Values estimated by a neural network for real and hypothetical materials (not calculations):

According to ML-r²SCAN+U shifted to the HSE06 gap, TaMnO4 (Cmmm) has a predicted onset energy in excess of the band gap E_g of 0.588 eV.
At the ML-r²SCAN+rVV10 shifted to the HSE06 gap level, Ag2HgTiTeSe3 (Cm) shows a predicted onset energy in excess of the band gap E_g of 0.293 eV.